Rough figures, taken from calculations and perturbed at random

According to approximate r2SCAN, mobile interstitial Ag in the +1 charge state in β-Ga2O3 has an activation energy for migration (along [0 1 0]) of 0 eV.
At the approximate HSE06 level, the 1NN complex of F occupying one O site with the N_O substitutional defect in hafnon, HfSiO4 shows a binding energy, neutral complex from neutral partners of 4.48 eV.
According to approximate HSE06, N on the O sublattice and F at a site normally held by O side by side in HfO2 (Pca21) has a +4/+2 thermodynamic level below the CBM of 4.54 eV.
According to approximate HSE06, beryllium in place of one gallium atom paired with manganese at a gallium site in wurtzite GaN has a binding energy associated with Be_Ga(-1) + Mn_Ga(+2) → Be_Ga–Mn_Ga(+1) of 1.4 eV.
At the approximate HSE06 level, C at a La site in hexagonal La2O3 (remark: C_La(-3) can rearrange into a lower defect; C_La can rearrange into a lower defect; the host may rearrange around C_La(-3)) shows a thermodynamic +1/-3 level above the valence band of 4.38 eV.
According to approximate HSE06, Ca on Al's site next to a vacancy of O in α-Al2O3 has a binding energy (positive if they attract) (Ca_Al(-1) + v_O(+2) → Ca_Al–v_O(+1)) of 2.17 eV.
At the approximate r2SCAN level, Ag migration by the interstitial mechanism in LaAlO3 (R-3c) (rhombohedral, charge +1) shows a migration energy (in all three dimensions) of 1.26 eV.
According to approximate HSE06, Na at an interstitial site and substitutional C on the Si site on neighbouring sites in α-quartz SiO2 (remark: C_Si–Na_i can rearrange into a lower defect) has an association energy for C_Si(0) + Na_i(0) → C_Si–Na_i(0) of 1.95 eV.